Na2CuGaF7 (C2/c) by ML-r²SCAN -> electron effective mass 19.1 m_e
Si₁₋ₓGeₓ (x = 0.84375)–MgS₁₋ₓSeₓ (x = 0.5) heterointerface on a (001) Si substrate by ML-HSE06 + SOC (remark: this method failed a lab check) -> hole barrier from the first layer into the second 2.36 eV
Ag2HgGeS4 (Pna21), neutral Ge vacancy, Ge-rich by ML-r²SCAN -> formation energy 3.27 eV
Sr5N2O10 (Cmc21) by ML-r²SCAN -> formation energy -2.07 eV/atom
NaTaO₃–PbSnO₃ heterointerface on a (001) NdScO₃ substrate by an ML model of a dielectric-dependent hybrid + SOC (remark: this method failed a lab check) -> electron barrier from the first layer into the second -0.30 eV
Sr2Ir7P6 (P-421m), (101) surface by ML-r²SCAN -> surface energy 1.31 J/m2
monoclinic H₂₁C₂₆Se₃N₇O₇ (P2₁/c) by ML-r²SCAN+rVV10 -> hole mass 6.9 m_e
amorphous Al₀.₄₃Sr₀.₃Si₀.₂₇Ox by an ML model of a learned potential -> density 3.24 g/cm³
monoclinic Ta₂Y₃SbO₁₂ (Pc), (211̄) surface plane by ML-r²SCAN -> surface energy 1.28 J/m2
orthorhombic CuPtCe (Pnma), (101) surface plane by ML-r²SCAN -> surface energy 1.11 J/m2
W alloyed with Ba (T = 550 K) by ML-r²SCAN -> free energy of segregation to grain boundaries -3.08 eV
amorphous Ti35Se34Pb25Si6 oxide by ML-r²SCAN+rVV10 (remark: a learned potential made the glass) -> Young's modulus 48.5 GPa